Estimates only: a machine-learned model predicted what each named method would give, and no value below is a calculation or measurement. Some random noise has been added.

The entry for N on O's site next to Si on O's site in HfO2 (Pca21) records the ML-predicted HSE06 binding energy (energy cost of separating the pair) for neutral pair from neutral constituents as 1.8 eV.
In this work, the E_bind (neutral defects, energy cost of separating the pair) for a defect pair of tellurium incorporated on the nitrogen sublattice and a titanium interstitial defect in β-Si3N4 at the ML-predicted HSE06 level is -0.2 eV.
ML-predicted HSE06 puts the association energy for neutral pair from neutral constituents (positive means attraction) for N on O's site next to vanadium on Si's site in α-quartz SiO2 (P3221) at 5.1 eV.
The ML-predicted HSE06 prediction for the E$_{b}$ for neutral pair from neutral constituents (energy cost of separating the pair) of a Cl$_{\mathrm{i}}$-As$_{\mathrm{O}}$ pair in zircon-type ZrSiO$_{4}$ is 3.0 eV.
Our ML-predicted HSE06 estimate of the binding energy (positive if they attract) (between neutral defects) for a C substitutional on O neighboring a Cl substitutional on O in monoclinic zirconia (#14) is 3.09 eV.
The ML-predicted HSE06 functional places the binding energy (positive if they attract) (between neutral defects) for H on N's site next to interstitial Sc in BN (F-43m) at 6.42 eV.
For the binding energy for neutral defects (positive means attraction) for a Bi_N-C_B pair in c-BN, the ML-predicted HSE06 value is about 0.8 eV.
[ML-predicted HSE06] The binding energy of the complex for neutral pair from neutral constituents (positive = bound) for the manganese–scandium complex (Mn$_\text{In}$–Sc$_\text{i}$) in CuAu-I ordered In$_{0.5}$Ga$_{0.5}$As (chemically ordered alloy) is about 0.70 eV.
Our ML-predicted HSE06 estimate of the E_b (neutral defects, energy released on pairing) for the Ru_i-Pt_Ga complex in zinc blende GaAs is 0.79 eV.
Estimated complex binding energy (energy cost of separating the pair) for neutral pair from neutral constituents for a chlorine atom occupying a nitrogen lattice site paired with a nitrogen monovacancy in AlN (ML-predicted HSE06): 1.50 eV.
With ML-predicted HSE06, the binding energy (positive if bound) for neutral pair from neutral constituents for S on P's site next to Sn on In's site in zinc-blende InP (F-43m) is 0.3 eV.
The pairing energy for neutral pair from neutral constituents (positive = bound) for the Pt–B complex (Pt$_{\mathrm{Ga}}$–B$_{\mathrm{Ga}}$) in GaSb-I, according to ML-predicted HSE06, is about 0.26 eV.
